| Compound | Symmetry | Theory | Energy at which direct absorption first reaches 1 per micrometre [eV] |
|---|---|---|---|
| Ca2NiGe2O7 | P-421m, #113 | ML-r2SCAN shifted to the HSE06 gap | 4.64 |
| AgBiO2 | Cm | ML-r2SCAN shifted to the HSE06 gap | 2.81 |
| SrLa2Ti3NiO12 | Cmcm | ML-r2SCAN+U shifted to the HSE06 gap | 2.26 |
| Sn2ScInSe5 | Cmc21 | ML-r2SCAN+rVV10 shifted to the HSE06 gap | 1.75 |